Calculated results with some random noise added

| Crystal | Symmetry | Case | Method | Remark | Result |
|---|---|---|---|---|---|
| monoclinic HfO2 | - | Ba_Hf-La_Hf pair | approximate HSE06 | the host may rearrange around Ba_Hf–La_Hf(-1); the host may rearrange around Ba_Hf(0) | association energy for Ba_Hf(0) + La_Hf(-1) → Ba_Hf–La_Hf(-1) 0.33 eV |
| 4H-SiC | P63mc | Ga on Si's site next to vanadium (V, which isn't a vacancy) on Si's site | approximate HSE06 hybrid DFT | - | Eb (Ga_Si^- + vanadium_Si^0 -> (Ga_Si–vanadium_Si)^-, positive = bound) 0.39 eV |
| diamond cubic Si | Fd-3m | arsenic atom occupying a silicon site paired with carbon at a silicon site | approximate HSE06 | - | binding energy for E_F pinned at the valence band's top -0.42 eV |